Li2CoO2 [Pmc21] | ML-r2SCAN+U | E<sub>form</sub> -1.7 eV/atom
tetragonal La<sub>3</sub>Nb<sub>8</sub>GaO<sub>17</sub> [I4/m, no. 87] | ML-r²SCAN | E<sub>form</sub> -2.8 eV/atom
tetragonal Cs<sub>2</sub>FeCl<sub>5</sub> [P4/mmm, no. 123] | ML-r2SCAN+U | E<sub>form</sub> -1.7 eV/atom
Ba6PbC2Se [Fm-3m] | ML-HSE | E<sub>form</sub> -0.5 eV/atom
hexagonal Pr<sub>4</sub>Sc<sub>20</sub>Sn<sub>6</sub>Bi<sub>3</sub>Sb<sub>6</sub> [P-62m, no. 189] | ML-r2SCAN+rVV10 | E<sub>form</sub> -0.9 eV/atom
tetragonal ScZr<sub>9</sub>Zn<sub>2</sub> [P4/mmm, no. 123] | ML-r²SCAN | E<sub>form</sub> -0.1 eV/atom
Na6Y10Sn3Pd15 [F-43m] | ML-r²SCAN | E<sub>form</sub> -0.7 eV/atom
monoclinic La<sub>3</sub>NSe<sub>3</sub> [P2<sub>1</sub>/c, no. 14] | ML-r2SCAN+rVV10 | E<sub>form</sub> -2.2 eV/atom
rhombohedral Ba<sub>2</sub>NiPd [R3m, no. 160] | ML-r2SCAN+rVV10 | E<sub>form</sub> -0.2 eV/atom
Sr2Ge3O8 [P-3] | ML-r²SCAN | E<sub>form</sub> -2.3 eV/atom
monoclinic Cs<sub>3</sub>PaPu<sub>2</sub>S<sub>6</sub> [C2/m, no. 12] | ML-r2SCAN+rVV10 | E<sub>form</sub> -1.9 eV/atom
cubic NaNi<sub>5</sub>Ge<sub>3</sub>B<sub>6</sub> [F-43m, no. 216] | ML-GGA-PBEsol | E<sub>form</sub> -0.1 eV/atom